Properties predicted by machine learning (not first-principles results)

With ML-DFT-r2SCAN, we obtain for orthorhombic GaLa12Si5 [Immm] a predicted bandgap energy of 0.00 eV.
Calculations on triclinic W6NiLa6CaSr6LiO36 [P1] with ML-r2SCAN+U+rVV10 yield a predicted bandgap energy of 1.06 eV.
With ML-DFT-r2SCAN, we obtain for hexagonal CdZn2MnS4 [P-6] a predicted bandgap energy of 2.03 eV.
With ML-DFT-r2SCAN, we obtain for orthorhombic Pd13Ni4As3 [Pmm2] a predicted bandgap energy of 0.00 eV.